Surrogate-model predictions

film of NiB(010) on Pb(100) by ML-predicted r2SCAN+rVV10 => separation work 1.7 J/m²
film of KCl(110) on KH(110) by ML-predicted r2SCAN+rVV10 => separation work 0.3 J/m²